Estimates from a network trained on simulations for real and hypothetical materials (not simulated directly):

Compound & Symmetry & Theory & Electron band mass [m_0] \\
\hline
MgVO2 & Fd-3m & ML-r2SCAN+U & 0.40 \\
RuOsTe4 & #14 & ML-r2SCAN+rVV10 & 0.45 \\
CsAgNpCl6 & #5 & ML-r2SCAN+rVV10 & 36 \\
NaIn2AgS4 & Cm & ML-r2SCAN+rVV10 & 0.211 \\
FrLa2CuS4 & #63 & ML-r2SCAN+rVV10 & 0.74 \\
K6Rb6BeCd2P6 & P2 & ML-r2SCAN+rVV10 & 0.29 \\
Sr5Cu6O8 & #14 & ML-r2SCAN+rVV10 & 1.04 \\
Co(SO4)2 & P1 & ML-r2SCAN+U & 15.4 \\
Ra2Na3GdS3O3 & #1 & ML-r2SCAN & 0.65 \\
CoCrO4 & Cmcm & ML-r2SCAN+U & 3.1 \\
Ca2FeNpO8 & #65 & ML-r2SCAN & 6.5 \\
K2PtCl4 & #123 & ML-r2SCAN+rVV10 & 0.86 \\
Rb2MgPt2S6 & #12 & ML-r2SCAN & 0.91 \\
LiCd2AlTe4 & #121 & ML-r2SCAN+rVV10 & 0.178 \\
ScCrF6 & #225 & ML-r2SCAN+U & 1.66 \\
LiFeMn(P2O7)2 & P1 & ML-r2SCAN+U & 2.9 \\